Surrogate-model predictions

* c-In2O3, complex formed by I replacing O and Mo replacing In (IO–MoIn): ML-estimated HSE binding energy (positive if they attract) (I_O(+1) + Mo_In(+1) → I_O–Mo_In(+2)) -0.23 eV
* theta-Al2O3, complex formed by Ca replacing Al and Sc replacing Al (CaAl–ScAl): surrogate HSE (remark: shallow levels aren't counted) transition level above valence band (+1/0) 0.47 eV